At the ML-DFT-HSE06 level, a Sn substitutional on In (SnIn) in tetragonal AgCd2InS4 (space group I-42m) (remark: further charges may be stable) shows an E(+/0) - E_VBM of 1.73 eV. According to ML-r2SCAN with HSE06 band edges, a Mn substitutional on Cu (MnCu) in tetragonal CaCuSF (space group P4/nmm) (remark: further charges may be stable) has an E(+/0) - E_VBM of 2.35 eV. According to ML-DFT-HSE06, an Al substitutional on Ti (AlTi) in orthorhombic Ca2TiO4 (space group Pnma) (remark: further charges may be stable) has an E(+/0) - E_VBM of 0.68 eV. According to ML-DFT-HSE06, As vacancy in Mg3Al2As4 (space group C2/c) (remark: further charges may be stable) has an E(+/0) - E_VBM of 1.05 eV. At the ML-DFT-HSE06 level, a H interstitial (H_{i}) in tetragonal copper tungsten sulfide (space group I-42m) (remark: further charges may be stable) shows an E(+/0) - E_VBM of 1.24 eV. According to ML-DFT-HSE06, a Ga substitutional on Be (GaBe) in orthorhombic beryllium fluoride (space group Ibam) (remark: further charges may be stable) has an E(+/0) - E_VBM of 6.56 eV. According to ML-DFT-HSE06, a C substitutional on N (CN) in cubic magnesium nitride (remark: further charges may be stable) has an E(+/0) - E_VBM of 0.84 eV. According to ML-DFT-HSE06, a native O interstitial (O_{i}) in monoclinic NaSiBO4 (space group P21/c) (remark: further charges may be stable) has an E(+/0) - E_VBM of 1.22 eV. According to ML-r2SCAN with HSE06 band edges, a Mo substitutional on Ta (MoTa) in hexagonal BiTa7O19 (space group P-6c2) (remark: further charges may be stable) has an E(+/0) - E_VBM of 3.01 eV. According to ML-DFT-HSE06, Be on the Cr site (BeCr) in rhombohedral Be15CrS16 (space group R3m) (remark: further charges may be stable) has an E(+/0) - E_VBM of 0.12 eV. At the ML-DFT-HSE06 level, N vacancy in Ra3BiN (space group Pm-3m) (remark: further charges may be stable) shows an E(+/0) - E_VBM of 0.72 eV. According to ML-r2SCAN with HSE06 band edges, a Li substitutional on Ca (LiCa) in rhombohedral calcium cyanamide (space group R-3m) (remark: further charges may be stable) has an E(+/0) - E_VBM of 0.47 eV. At the ML-r2SCAN with HSE06 band edges level, a C monovacancy (VC) in hexagonal Be2SiC2 (space group P63cm) (remark: further charges may be stable) shows an E(+/0) - E_VBM of 1.65 eV. According to ML-r2SCAN+rVV10 with HSE06 band edges, a Sb substitutional on S (Sb_{S}) in monoclinic VS3 (space group P21/c) (remark: further charges may be stable) has an E(+/0) - E_VBM of 0.51 eV. According to ML-r2SCAN with HSE06 band edges, a La substitutional on Ca (LaCa) in orthorhombic Ca3SiO (space group Imma) (remark: further charges may be stable) has an E(+/0) - E_VBM of 0.57 eV. At the ML-DFT-HSE06 level, a Bi substitutional on Sn (BiSn) in tetragonal Hg2NiSnS4 (space group I-42m) (remark: further charges may be stable) shows an E(+/0) - E_VBM of 0.55 eV. At the ML-DFT-HSE06 level, an Au substitutional on S (AuS) in monoclinic Cu2HgGeSeS3 (space group Cm) (remark: further charges may be stable) shows an E(+/0) - E_VBM of 0.61 eV. At the ML-DD-RSH-CAM level, an O substitutional on P (OP) in hexagonal gallium phosphide (space group P63mc) (remark: further charges may be stable) shows an E(+/0) - E_VBM of 1.25 eV. At the ML-r2SCAN+rVV10 with HSE06 band edges level, a F substitutional on S (FS) in rhombohedral boron monosulfide (space group R-3m) (remark: further charges may be stable) shows an E(+/0) - E_VBM of 0.98 eV. According to ML-r2SCAN+rVV10 with HSE06 band edges, a Ge substitutional on S (GeS) in trigonal tungsten sulfoselenide (space group P-3m1) (remark: further charges may be stable) has an E(+/0) - E_VBM of 0.02 eV. According to ML-DFT-HSE06, interstitial H in RbPHS3 (space group C2/m) (remark: further charges may be stable) has an E(+/0) - E_VBM of 1.76 eV. At the ML-DFT-HSE06 level, interstitial S in CaMn8ZnS10 (space group Fdd2) (remark: further charges may be stable) shows an E(+/0) - E_VBM of 0.42 eV. At the ML-DFT-HSE06 level, P on C's site in C4H12GaNO (space group P21/c) (remark: further charges may be stable) shows an E(+/0) - E_VBM of 3.09 eV. According to ML-DD-RSH-CAM, a Se monovacancy (VSe) in orthorhombic RbAs2Se3 (space group Pnma) (remark: further charges may be stable) has an E(+/0) - E_VBM of 1.09 eV.